Estimates for ideal, clean interfaces

Al(110) deposited on Cu2GeSe3(010) was studied in surrogate r²SCAN+rVV10 (remark: this method failed a lab check: work of separation), where its work of interfacial separation equals 1.25 J/m².

P63/mmc AuSn(0001) on Fdd2 Sr3As4(010) was studied in surrogate r²SCAN+rVV10 (remark: this method failed a lab check: work of separation), where its work of interfacial separation equals 1.29 J/m².

Within surrogate r²SCAN+rVV10, MgI2(0001) deposited on MnTe(0001) is found to have a work of interfacial separation of 0.18 J/m².

Co(0001) on B-ended Mo2B(001) (CuAl2 structure) was studied in surrogate r²SCAN+rVV10 (remark: this method has passed no lab check, and failed one on pairs that react), where its work of separation (WoS) equals 4.53 J/m².